Estimates for ideal, clean interfaces

[surrogate r2SCAN+rVV10] Ge(100) deposited on TbN(100): separation work = 1.18 J/m²